Estimated by a model fitted to DFT

{"compound": "film of rhombohedral Ni3C(10-14) on tetragonal MoSi2(001)", "method": "estimated r2SCAN+rVV10", "interfacial work of separation [J m⁻²]": 4.7}
{"compound": "film of hexagonal TlInS2(0001) on orthorhombic BaTiO3(100)", "method": "estimated r2SCAN+rVV10", "interfacial work of separation [J m⁻²]": 0.3}
{"compound": "film of hexagonal Ru(0001) on rhombohedral BaTiO3(11-20)", "method": "estimated r2SCAN+rVV10", "remark": "this method failed a lab check: work of separation", "interfacial work of separation [J m⁻²]": 1.4}
{"compound": "film of monoclinic Ba3P14(010) on rhombohedral RbLaS2(10-11)", "method": "estimated r2SCAN+rVV10", "interfacial work of separation [J m⁻²]": 0.4}
{"compound": "Cmcm FeAl6(001) on Fm-3m HfC(100)", "method": "estimated r2SCAN+rVV10", "interfacial work of separation [J m⁻²]": 2.3}
{"compound": "film of rhombohedral KDyS2(10-14) on orthorhombic BaGeO3(001)", "method": "estimated r2SCAN+rVV10", "interfacial work of separation [J m⁻²]": 0.6}
{"compound": "film of pyrite-type PdSb2(100) on fcc Cu(111)", "method": "estimated r2SCAN+rVV10", "interfacial work of separation [J m⁻²]": 1.9}
{"compound": "R-3m TlErS2(0001) on C2/c LaNbO4(22-1)", "method": "estimated r2SCAN+rVV10", "interfacial work of separation [J m⁻²]": 0.3}
{"compound": "film of hexagonal Ni3N(0001) on cubic GaAs(111)B", "method": "estimated r2SCAN+rVV10", "remark": "this method failed a lab check: work of separation", "interfacial work of separation [J m⁻²]": 2.9}
{"compound": "film of NaCl-type ThGe(100) on CaCu5-type YCo5(0001)", "method": "estimated r2SCAN+rVV10", "interfacial work of separation [J m⁻²]": 3.3}
{"compound": "film of tetragonal WSi2(001) on hexagonal WN(0001)", "method": "estimated r2SCAN+rVV10", "interfacial work of separation [J m⁻²]": 4.9}
{"compound": "film of orthorhombic TiGe2(111) on fcc Au(100)", "method": "estimated r2SCAN+rVV10", "interfacial work of separation [J m⁻²]": 2}
{"compound": "film of rhombohedral CaGa2As2(11-20) on cubic AlAs(110)", "method": "estimated r2SCAN+rVV10", "interfacial work of separation [J m⁻²]": 0.9}
{"compound": "film of kagome CoSn(20-21) on fcc Rh(111)", "method": "estimated r2SCAN+rVV10", "interfacial work of separation [J m⁻²]": 3.8}
{"compound": "Pm-3m RbGeI3(100) on Fd-3m MgAl2O4(100)", "method": "estimated r2SCAN+rVV10", "interfacial work of separation [J m⁻²]": 0.7}
{"compound": "film of cubic La(111) on cubic FeCo(110)", "method": "estimated r2SCAN+rVV10", "interfacial work of separation [J m⁻²]": 3.4}
{"compound": "film of cubic MgAu(111) on hexagonal SrPd5(0001)", "method": "estimated r2SCAN+rVV10", "interfacial work of separation [J m⁻²]": 3.1}
{"compound": "film of monoclinic CoGe(110) on orthorhombic NiGe(001)", "method": "estimated r2SCAN+rVV10", "interfacial work of separation [J m⁻²]": 2.9}
{"compound": "film of cubic LaPt2(110) on Cu3Au-type PaIr3(110)", "method": "estimated r2SCAN+rVV10", "interfacial work of separation [J m⁻²]": 4.2}
{"compound": "P42/mnm RuO2(110) on Cmcm TaB(010)", "method": "estimated r2SCAN+rVV10", "interfacial work of separation [J m⁻²]": 5.3}
{"compound": "film of cubic SrPd2(100) on hexagonal NiSb(10-11)", "method": "estimated r2SCAN+rVV10", "interfacial work of separation [J m⁻²]": 2.3}
{"compound": "Ta(110) coating on VB(111) (CrB structure)", "method": "estimated r2SCAN+rVV10", "remark": "this method has passed no lab check, and failed one on pairs that react", "interfacial work of separation [J m⁻²]": 5.1}
{"compound": "film of cubic ErAuSn(110) on rock-salt NaI(100)", "method": "estimated r2SCAN+rVV10", "interfacial work of separation [J m⁻²]": 0.6}
{"compound": "Sc(0001) coating on TiSi2(010) (C49 structure)", "method": "estimated r2SCAN+rVV10", "remark": "this method has passed no lab check, and failed one on pairs that react", "interfacial work of separation [J m⁻²]": 3.3}